Surrogate-model predictions (not simulated directly).

Q: What does ML-r2SCAN on a learned potential's paths give for Fe interstitial migration in hexagonal FeCo5 (P-6m2) (path: the easiest)?
A: The migration energy barrier is 0.4 eV.

Task: estimate the ML-DFT (r2SCAN) result for a (112) slab of tetragonal Tb3Mg6MoIr8 (I4/mmm).
Answer: specific surface energy 1.7 J m-2

Task: estimate the ML-DFT (r2SCAN) result for monoclinic Sc3Zn6Fe2Rh4 (P2).
Answer: resistivity ρ at 300 K 51 μΩ·cm

Task: estimate the ML-DFT (r2SCAN) result for a (1-20) slab of triclinic TiV5 (P-1).
Answer: work function Φ 4.6 eV

Task: estimate the ML-r2SCAN+rVV10 with HSE06 band edges result for the Cu(100)–MoSi2N4 monolayer interface (remark: this method failed a lab check).
Answer: n-SBH 0.1 eV

Task: estimate the ML-r2SCAN+rVV10 result for Li3TaO4(010) [C2/c]/Ar(100) [Fm-3m] (remark: this method failed a lab check).
Answer: work of interfacial separation 0.1 J m-2

Task: estimate the ML-DFT (r2SCAN) result for tetragonal PtCuAl4 (P4/mmm).
Answer: formation energy from the elements -0.6 eV/atom

Task: estimate the ML-hybrid DFT (HSE06) result for amorphous germanium-antimony-tellurium (16 at.% Ge, 29 at.% Sb and 55 at.% Te) (remark: a learned potential made the glass).
Answer: estimated gap without tail states 1.2 eV

Q: What does an ML model of a learned potential give for amorphous silicon-tellurium-selenium (38 at.% Si, 10 at.% Te and 52 at.% Se)?
A: The mass density is 3.2 g/cm3.

Task: estimate the ML-DFT (r2SCAN) result for HoCo2P2 (P-3m1) (remark: 4f levels left out).
Answer: estimated electronic band gap 0.0 eV

Task: estimate the ML-hybrid DFT (HSE06) result for a (110) slab of tetragonal CaY2O4 (I41md) (from the bulk band edges).
Answer: valence band maximum below the vacuum level 5.6 eV

Q: What does ML-r2SCAN, without spin-orbit coupling, over all directions give for Be7SiN6 (Ibam)?
A: The average electron effective mass is 0.5 m_e.

Task: estimate the ML-DFT (r2SCAN) result for orthorhombic V4AlSi2As5 (Cmm2).
Answer: unscreened plasma frequency 1.7 eV

Task: estimate the ML-DFT (r2SCAN) result for Bi-doped Cu at 400 K.
Answer: intergranular segregation free energy -1.0 eV

Task: estimate the ML-r2SCAN+rVV10 result for monolayer phosphorene on TiN(100).
Answer: rigid work of separation 0.9 J m-2

Task: estimate the ML-DFT (r2SCAN) result for hexagonal SrNa2V4O12 (P63/m).
Answer: static ε_r 8